These calculated values have been blurred a little, so none is exact

approximate HSE06 run on 4H-SiC, substitutional Ti on the Si site as a nearest neighbour of F substituting for C finished: pair binding energy at total charge +1 = 0.98 eV
approximate r2SCAN run on WS2 [P63/mmc], interstitial Ge atom carrying total charge 0, bulk 2H (remark: r2SCAN's barrier changed by -0.12 eV from the smaller supercell to the larger, so it may not be converged in the cell's size) finished: migration energy (within the (0 0 1) plane) = 0.82 eV
approximate HSE06 run on monoclinic HfO2 [P21/c], nearest-neighbor pair of Ti replacing a Hf atom and Lu in place of one Hf atom finished: binding energy associated with Lu_Hf(-1) + Ti_Hf(0) → Lu_Hf–Ti_Hf(-1) = -0.29 eV
approximate HSE06 run on β-Ga2O3, Ti on Ga's site next to interstitial H (remark: at or just beyond a band edge in HSE06) finished: position of the +1/-1 level above the VBM = 4.41 eV